| Compound | Symmetry | Method | α_h |
|---|---|---|---|
| PtGe3P2 | P1, #1 | ML-DFT-r2SCAN | 0.064 |
| Y3Mg2CrS8 | P1 | ML-r2SCAN+rVV10 and r2SCAN | 2.01 |
| Ga5Ag5Te5Se3S2 | P63mc, #186 | ML-r2SCAN+rVV10 and r2SCAN | 0.65 |
| SbI3 | R-3, #148 | ML-r2SCAN+rVV10 and r2SCAN | 3.9 |
| Na12AlSbSe4O22 | Fm-3m | ML-DFT-r2SCAN | 11.0 |
| Al2SbP | P-4m2 | ML-r2SCAN+rVV10 and r2SCAN | 0.204 |
| ordered Sn0.25Ge0.5Si0.25 | I-42d, #122 | ML-DFT-r2SCAN | 0.0112 |
| Sr3NbN3 | Cmcm | ML-DFT-r2SCAN | 1.96 |
| ThZr2F12 | C2/m, #12 | ML-DFT-r2SCAN | 13.2 |
| Ba8PtSi2O14 | C2, #5 | ML-DFT-r2SCAN | 11.0 |
| BaSrMgTeO6 | F-43m, #216 | ML-DFT-r2SCAN | 4.9 |
| Li4SnSe4 | Pnma, #62 | ML-DFT-r2SCAN | 2.16 |
| K6MgZn3Si5Se17 | Fddd, #70 | ML-r2SCAN+rVV10 and r2SCAN | 3.8 |
| La9Al5S21 | Fddd, #70 | ML-DFT-r2SCAN | 2.72 |
| TiOSe | P21/c, #14 | ML-r2SCAN+rVV10 and r2SCAN | 0.69 |
| Rb2La2PaSe6 | C2/m, #12 | ML-r2SCAN+rVV10 and r2SCAN | 7.8 |